Estimates only: a machine-learned model predicted what each named method would give, and no value below is a calculation or measurement. Some random noise has been added.

For a system consisting of La2O3 with Ca substituting for La sitting right next to an extra Ni atom between lattice sites, the ML-HSE06 binding energy (cost of moving the two defects far apart, all species neutral) is 4.2 eV.
The predicted pair binding energy for the first-neighbour pair formed by the Ta-on-Al substitution and H at an interstitial site in α-Al2O3 (remark: all defects neutral), using ML-HSE06, is 2.1 eV.
Modelling the nearest-neighbour pair of the S_As substitutional defect and Ti substituting for Ga in InGaAs2 with ML-HSE06, one finds that the neutral complex binding energy is 0.4 eV.
For the pairing energy (isolated neutral defects minus neutral pair, positive if bound) for an interstitial Li atom as a nearest neighbour of a single Cr interstitial in tetragonal SrTiO3, the ML-HSE06 value is 0.42 eV.
For the binding energy (energy released when two neutral defects form a neutral pair) for the first-neighbour pair formed by Al at a site normally held by B and one C atom in an interstitial position in cubic BN, the ML-HSE06 value is 0.1 eV.
The ML-HSE06 prediction for the defect-defect binding energy of a single F atom replacing As as a nearest neighbour of the O_As substitutional defect in zinc-blende GaAs (remark: all defects neutral) is 0.68 eV.
For rutile GeO2 with a single Mo interstitial sitting right next to an interstitial Ag atom, we find the ML-HSE06 pair binding strength (energy by which the neutral pair lies below its separate neutral constituents) to be about 0.3 eV.
System: Ag on the Ga sublattice in the first coordination shell of the F_Sb substitutional defect in GaSb (F-43m) (remark: all defects neutral); functional: ML-HSE06; defect-pair binding energy: 2.09 eV.
In the case of Ba at a site normally held by Si adjacent to interstitial Nb in β-Si3N4, the association energy (energy released on pairing, with all species neutral) from ML-HSE06 is about 8.0 eV.
ML-HSE06 neutral-state binding energy for an interstitial Zr atom in the first coordination shell of the Se_O substitutional defect in β-Ga2O3: about -0.97 eV.
According to ML-HSE06, the neutral-pair binding energy (positive when the pair is more stable than its separate neutral parts) for the nearest-neighbour configuration of Ca at a site normally held by Si and a single Re atom replacing Si in Si3N4 equals about 3.5 eV.
We consider the Ag_C substitutional defect in the first coordination shell of Ag at a site normally held by C in diamond, for which the ML-HSE06 binding energy (neutral pair relative to its separate neutral parts, positive if bound) is 0.0 eV.
Question: For the defect formed when an empty O lattice site captures interstitial Sc in InGaZnO4 (remark: all defects neutral), what is the defect-pair binding energy in ML-HSE06? Answer: 0.2 eV.
The ML-HSE06 data give the binding energy (separated minus paired, all defects neutral) for the H_Se substitutional defect with a vacancy left by a missing Se atom as its nearest neighbour in monolayer WSe2 as 0.85 eV.
If you need the pair stabilization energy (energy saved by combining two neutral defects into a neutral complex) for a complex of Sb at a site normally held by Se and the O-on-Se substitution at nearest-neighbour separation in ZnSe, ML-HSE06 gives about 0.38 eV.
Question: For a pair of adjacent defects in Ga2O3 (C2/m) comprising the Zn_i defect and one Mo atom in an interstitial position, what is the binding energy (energy released when two neutral defects form a neutral pair) in ML-HSE06? Answer: about -0.8 eV.
For the pair stabilization energy (energy saved by combining two neutral defects into a neutral complex) for LaAlO3 (R-3c) containing Cd occupying one Al site and Cu at a site normally held by Al as nearest neighbours, the ML-HSE06 value is 0.4 eV.
What does ML-HSE06 give for the complex binding energy (sum of the two neutral formation energies minus that of the neutral pair) of a defect pair in monolayer MoSe2 with an extra Pt atom on the monolayer next to Sn at a site normally held by Mo? 2.6 eV.
